## TaTi$_{13}$Nb$_5$Sb$_{13}$ in No. 146
ML-r²SCAN results
estimated band gap: 0.0 eV

## ZrRh2Zn in P4/mmm
ML-r²SCAN results
estimated band gap: 0.0 eV